{"compound": "InCaF₅", "space_group": "C2/c", "method": "ML-hybrid DFT (HSE06)", "high-frequency dielectric constant ε_∞": 2.0}
{"compound": "NbSbS₄", "space_group": "Pbcn", "method": "ML-DFT (r2SCAN)", "electronic contribution to the dielectric constant from r2SCAN": 11}
{"compound": "W₂ZrO₈", "space_group": "P2₁3", "method": "ML-DFT (r2SCAN)", "high-frequency dielectric constant ε_∞": 3.5}
{"compound": "RaNiO2", "space_group": "P42/n", "method": "ML-hybrid DFT (HSE06)", "high-frequency dielectric constant ε_∞": 4.4}
{"compound": "Mg2TeS", "space_group": "P-4m2", "method": "ML-DFT (r2SCAN)", "electronic contribution to the dielectric constant from r2SCAN": 4.5}
{"compound": "SrLa2C6", "space_group": "P21/c", "method": "ML-DFT (r2SCAN)", "electronic contribution to the dielectric constant from r2SCAN": 7.4}
{"compound": "NdBr2Cl", "space_group": "Pm", "method": "ML-DFT (r2SCAN)", "electronic contribution to the dielectric constant from r2SCAN": 4.0}
{"compound": "ordered Mg₀.₅Zn₀.₅S", "space_group": "I4̄2d", "method": "ML-DFT (r2SCAN)", "high-frequency dielectric constant ε_∞": 4.5}
{"compound": "KMnRhCl6", "space_group": "P312", "method": "ML-hybrid DFT (HSE06)", "high-frequency dielectric constant ε_∞": 3.1}
{"compound": "In₃AsO₇", "space_group": "C222₁", "method": "ML-DFT (r2SCAN)", "electronic contribution to the dielectric constant from r2SCAN": 4.6}
{"compound": "Hg₅Ni₅Zn₂Mg₃F₃₀", "space_group": "P1", "method": "ML-r2SCAN+U and HSE06", "high-frequency dielectric constant ε_∞": 2.6}
{"compound": "BiNb₄La₆RbO₂₁", "space_group": "Cm", "method": "ML-hybrid DFT (HSE06)", "high-frequency dielectric constant ε_∞": 4.2}
{"compound": "InCuW2O8", "space_group": "P-1", "method": "ML-DFT (r2SCAN)", "high-frequency dielectric constant ε_∞": 5.7}
{"compound": "Ce₁₂Sr₈Ba₄O₃₉", "space_group": "R3", "method": "ML-r2SCAN and HSE06", "high-frequency dielectric constant ε_∞": 4.2}
{"compound": "LaRb₂Cl₅", "space_group": "Pnma", "method": "ML-r2SCAN and r2SCAN+rVV10", "high-frequency dielectric constant ε_∞": 2.8}
{"compound": "Pt₂GaZn₂N₅O₁₆", "space_group": "P4/mmm", "method": "ML-r2SCAN and r2SCAN+rVV10", "high-frequency dielectric constant ε_∞": 3.5}
{"compound": "TiSr₂SeO₆", "space_group": "P2₁/c", "method": "ML-hybrid DFT (HSE06)", "high-frequency dielectric constant ε_∞": 5.1}
{"compound": "Na₂Y₂SeS₃", "space_group": "Cm", "method": "ML-DFT (r2SCAN)", "high-frequency dielectric constant ε_∞": 5.0}
{"compound": "Ti₃MgLa₂Ca₂O₁₂", "space_group": "P1", "method": "ML-DFT (r2SCAN)", "electronic contribution to the dielectric constant from r2SCAN": 5.2}
{"compound": "SnVO₅P", "space_group": "P1̄", "method": "ML-r2SCAN+U and HSE06", "high-frequency dielectric constant ε_∞": 4.1}
{"compound": "ZrAgCsTe₃", "space_group": "P2₁/m", "method": "ML-hybrid DFT (HSE06)", "high-frequency dielectric constant ε_∞": 8}
{"compound": "ordered Si₀.₅Sn₀.₅F₃", "space_group": "P1", "method": "ML-DFT (r2SCAN)", "electronic contribution to the dielectric constant from r2SCAN": 2.5}
{"compound": "C12H16N6O10", "space_group": "P-1", "method": "ML-r2SCANh", "high-frequency dielectric constant ε_∞": 2.7}
{"compound": "Ni₂CaO₄", "space_group": "P2₁/m", "method": "ML-r2SCANh", "high-frequency dielectric constant ε_∞": 5.7}